Rough figures, taken from calculations and perturbed at random.

Our approximate HSE06 + SOC estimate of the ΔSBH for electrons for the Ga-for-Ge substitution at site 4 in plane 2 of the a-Ti<sub>0.33</sub>(Si,Ge)0.67-on-Si<sub>0.5</sub>Ge<sub>0.5</sub> contact (coordination 1 Ti + 3 Ge + 1 Si, sample 4) is about 0.20 eV.
The table lists the approximate DFT (r2SCAN) ΔG<sub>seg</sub> (bulk → GB) for K in the Ta matrix (T = 800 K) as -1.60 eV.
Q: What is the approximate DFT (r2SCAN) ΔE<sub>seg</sub> (Si<sub>0.75</sub>Ge<sub>0.25</sub> bulk → interface) for the Si<sub>0.75</sub>Ge<sub>0.25</sub>/Si(110) heterojunction with F incorporated interstitially at the interface (1.19×10¹⁴ per cm²) (remark: the alloy is an ordered stand-in)? A: about 0.0 eV.
Modelling Mn migration by the interstitial mechanism in ZrSiO4 (I41/amd, zircon-type, charge 0, unpaired electrons: 3) with approximate hybrid DFT (HSE06), one finds that the migration barrier height along [0 0 1] is 0.27 eV.
The approximate r²SCAN+rVV10 with HSE06 band edges prediction for the p-type SBH of NbN(100) (Fm-3m) on Ca<sub>3</sub>SnO(100) (Pm-3m) (remark: this method failed a lab check: a barrier's change between two metals on one substrate) is about -0.19 eV.
[approximate r²SCAN+rVV10] The interfacial work of separation for Dy(0001) (P6<sub>3</sub>/mmc) grown on In<sub>4</sub>Sn<sub>3</sub>O<sub>12</sub>(01-1) (P-1) (remark: this method failed a lab check: work of separation) is about 4.12 J/m².
Evaluating the trap level E<sub>t</sub> − E<sub>v</sub> (+/-) for an interstitial H atom neighboring an O self-interstitial in beta-gallium oxide with approximate DFT (r2SCAN) gives about 1.64 eV.
Our approximate hybrid DFT (HSE06) estimate of the trap depth E<sub>c</sub> − E<sub>t</sub> (+/0) for F on O's site next to P on Si's site in Si2N2O (Cmc21) is about 4.3 eV.
Within approximate hybrid DFT (HSE06), the association energy (positive = bound) for neutral pair from neutral constituents for Be substituting for Al neighboring a N monovacancy in aluminum nitride comes to about 5.2 eV.
With approximate r²SCAN (VASP, relaxed), the E<sub>seg</sub> relative to the bulk for As for Ge in the film (site 1, with 3 Ti, 1 Ge and 1 Si as neighbours) at a contact of amorphous Ti0.50(Si,Ge)0.50 on Si0.5Ge0.5, sample 16 is about -1.63 eV.
According to approximate hybrid DFT (HSE06), the trap depth E<sub>c</sub> − E<sub>t</sub> (-/2-) for F substituting for O neighboring Zr substituting for Y in bixbyite yttrium oxide equals about 0.3 eV.
According to approximate DFT (r2SCAN), the segregation energy at the most favorable site for Mg in Rh at 600 K equals about -0.9 eV.
Note on B for Ge in the film (site 5, with 5 Ti and 3 Ge as neighbours) at a contact of amorphous Ti0.50Ge0.50 on Ge, sample 3: ΔSBH for electrons with approximate r²SCAN (VASP, relaxed, force limit: 0.01) is 0.00 eV.
Note on a Σ27(115) grain boundary in Co with C for its tight atom: segregation energy normalized by the number of defects with approximate DFT (r2SCAN) is about -0.88 eV.
The approximate HSE06 + SOC functional places the CBM of Al<sub>0.375</sub>Ga<sub>0.625</sub>Sb relative to CdS<sub>0.6875</sub>Te<sub>0.3125</sub> for a CdSTe (31.25% Te)/AlGaSb (37.5% Al) heterostructure, strained to GaSb (110) (remark: this method failed a lab check: barrier for electrons) at about 1.1 eV.
